Surrogate-model predictions

estimated HSE06 run on C-type Sc2O3, Hf on the Sc sublattice next to the Mg_Sc substitutional defect (remark: shallow levels aren't counted) finished: ε(+1/0) referenced to the valence band edge = 0.47 eV
surrogate HSE06 run on m-HfO2, Cu interstitial next to interstitial F (remark: shallow levels aren't counted) finished: E(0/-2) − E_VBM = 5.06 eV
surrogate HSE06 run on bixbyite In2O3 in Ia-3, Te replacing an O atom paired with Zr replacing an In atom (remark: shallow levels aren't counted) finished: energy of the +3/+1 transition above the valence band top = 1.01 eV
ML-predicted HSE06 run on θ-Al2O3, K_Al-Be_i pair (remark: shallow levels aren't counted) finished: +2/+1 level, VBM-referenced = 0.49 eV